Surrogate-model predictions

1. ErMg(111) (Pm-3m) on a potassium oxide (111) (Fm-3m) substrate: estimated r²SCAN+rVV10 (remark: this method failed a lab check: work of separation) work of separation 1.04 J/m²
2. P-421m BaSe3(001) on I222 Ag2BaSnSe4(001): estimated r²SCAN+rVV10 work of separation 0.65 J/m²
3. LaPd3(111) (Pm-3m) on an Ir2Si(001) (Pnma) substrate: estimated r²SCAN+rVV10 work of separation 3.23 J/m²
4. boron phosphide (110) (F-43m) on a ruthenium diantimonide (101) (Pnnm) substrate: estimated r²SCAN+rVV10 work of separation 1.52 J/m²
5. titanium aluminide (101)/titanium monosilicide (210) interface: estimated r²SCAN+rVV10 (remark: this method has passed no lab check, and failed one on pairs that react) work of separation 3.04 J/m²
6. Pm-3m YPt3(100) on P4/mmm MnAl(001): estimated r²SCAN+rVV10 work of separation 5.16 J/m²
7. zirconium diboride (10-11) (P6/mmm) on a nickel(100) (Fm-3m) substrate: estimated r²SCAN+rVV10 work of separation 4.17 J/m²
8. germanium dioxide (10-10) (P3_121) on a MgAl2C2(0001) (P-3m1) substrate: estimated r²SCAN+rVV10 work of separation 2.5 J/m²
9. ruthenium aluminide (100) (Pm-3m) on a chromium triiodide (0001) (R-3) substrate: estimated r²SCAN+rVV10 (remark: this method failed a lab check: work of separation) work of separation 1.72 J/m²
10. vanadium nitride (100) (Fm-3m) on a Sc3InN(100) (Pm-3m) substrate: estimated r²SCAN+rVV10 work of separation 2.62 J/m²
11. hafnium dihydride (101) (I4/mmm) on an yttrium hexaboride (111) (Pm-3m) substrate: estimated r²SCAN+rVV10 work of separation 2.35 J/m²
12. Ti2Se(100) (Pnnm) on a tantalum disilicide (10-10) (P6_422) substrate: estimated r²SCAN+rVV10 work of separation 3.59 J/m²
13. Nb3Si2(110) (P4/mbm) on a magnesium bromide (0001) (P-3m1) substrate: estimated r²SCAN+rVV10 (remark: this method failed a lab check: work of separation) work of separation 0.4 J/m²
14. titanium nitride (100) (Fm-3m) on a silver subfluoride (10-10) (P-3m1) substrate: estimated r²SCAN+rVV10 work of separation 1.96 J/m²
15. I4/mmm In(110) on P41212 SiO2(100): estimated r²SCAN+rVV10 (remark: this method failed a lab check: work of separation) work of separation 1.66 J/m²
16. YZn(111) (Pm-3m) on a silicon carbide (110) (F-43m) substrate: estimated r²SCAN+rVV10 (remark: this method failed a lab check: work of separation) work of separation 2.99 J/m²